# Output of a DFT surrogate for materials that may not exist (not simulated directly)

With ML-r2SCAN+rVV10, we obtain for C11H14OAs (space group P-1) an average electron effective mass of 4.5 m_0.
With ML-r2SCAN meta-GGA, we obtain for Ca3Co2O6 (space group R-3c) an average electron effective mass of 5.1 m_0.
Calculations on NaK5Br6 (space group C2/m) with ML-r2SCAN meta-GGA yield an average electron effective mass of 0.37 m_0.
Calculations on Na2Sr3CeO6 (space group P-1) with ML-r2SCAN meta-GGA yield an average electron effective mass of 48 m_0.
Calculations on K2CdSiO4 (space group I-4) with ML-r2SCAN meta-GGA yield an average electron effective mass of 0.49 m_0.
With ML-r2SCAN meta-GGA, we obtain for K3LiTi2BrF12 (space group P213) an average electron effective mass of 40 m_0.
With ML-r2SCAN meta-GGA, we obtain for Tl2RuF6 (space group P-3m1) an average electron effective mass of 35 m_0.
Calculations on OsSe2I12 (space group Fdd2) with ML-r2SCAN+rVV10 yield an average electron effective mass of 3.6 m_0.
Calculations on NaBi(CO3)2 (space group C2/c) with ML-r2SCAN meta-GGA yield an average electron effective mass of 2.13 m_0.
Calculations on Zr2AmI6 (space group C2/m) with ML-r2SCAN+rVV10 yield an average electron effective mass of 1.68 m_0.
With ML-r2SCAN+rVV10, we obtain for RbPbCl3 (space group Pnma) an average electron effective mass of 0.67 m_0.
Calculations on Bi2O(SeO4)2 (space group P-1) with ML-r2SCAN meta-GGA yield an average electron effective mass of 1.37 m_0.
Calculations on BeGa2Si2O8 (space group I41/acd) with ML-r2SCAN meta-GGA yield an average electron effective mass of 0.42 m_0.
Calculations on CsK3Rb4Sr8As8 (space group P-1) with ML-r2SCAN+rVV10 yield an average electron effective mass of 0.240 m_0.
Calculations on Re4PS8Br2 (space group P21/c) with ML-r2SCAN+rVV10 yield an average electron effective mass of 2.9 m_0.
With ML-r2SCAN+rVV10, we obtain for CuH24C28N8O8 (space group R-3c) an average electron effective mass of 26.0 m_0.
Calculations on Rb6Ga2GeTe19 (space group C2/c) with ML-r2SCAN+rVV10 yield an average electron effective mass of 0.84 m_0.
Calculations on Sr9Mg4AgBiO18 (space group P-6) with ML-r2SCAN+U yield an average electron effective mass of 2.14 m_0.
Calculations on C13H13ClFeN2Te2 (space group P-1) with ML-r2SCAN+rVV10 yield an average electron effective mass of 5.9 m_0.
Calculations on Ca2GaSbN4 (space group Pmn21) with ML-r2SCAN meta-GGA yield an average electron effective mass of 0.261 m_0.
Calculations on LiRaP (space group P-62m) with ML-r2SCAN+rVV10 yield an average electron effective mass of 0.37 m_0.
Calculations on RbCsZrBr6 (space group P-31c) with ML-r2SCAN+rVV10 yield an average electron effective mass of 13.2 m_0.
Calculations on Ca2SeS (space group R-3m) with ML-r2SCAN+rVV10 yield an average electron effective mass of 0.42 m_0.
Calculations on Bi4MnSi3O13 (space group P63) with ML-r2SCAN+U yield an average electron effective mass of 1.23 m_0.
With ML-r2SCAN meta-GGA, we obtain for Ba5Mg3Hg2F22 (space group P-1) an average electron effective mass of 17.9 m_0.
Calculations on CaCeAl3Se7 (space group Cc) with ML-HSE06 with spin-orbit coupling where it matters, over all directions yield an average electron effective mass of 25.1 m_0.
With ML-r2SCAN+rVV10, we obtain for Li3Se4 (space group C2) an average electron effective mass of 0.42 m_0.
With ML-r2SCAN meta-GGA, we obtain for Rb2KCrH6 (space group Fm-3m) an average electron effective mass of 0.99 m_0.
With ML-r2SCAN+rVV10, we obtain for K4Rb2Bi3As6 (space group P-1) an average electron effective mass of 0.96 m_0.
Calculations on Hg2In30O46(O2) (space group P1) with ML-r2SCAN meta-GGA yield an average electron effective mass of 3.9 m_0.
With ML-r2SCAN+rVV10, we obtain for KEuPS4 (space group Pnma) an average electron effective mass of 0.98 m_0.
With ML-r2SCAN meta-GGA, we obtain for RbCe(NH2)4 (space group C2/c) an average electron effective mass of 3.1 m_0.